Values estimated by a neural network

Fm-3m Th(111) on Pm-3m ScRh3(111)
functional: ML-r2SCAN+rVV10
minimum distance across the interface d_min: 2.68 angstrom

Nb3TeCBr3F3 [P3m1]
functional: ML-r2SCAN+rVV10 shifted to the HSE06 gap
energy at which direct absorption first reaches 10 per micrometre: 1.88 eV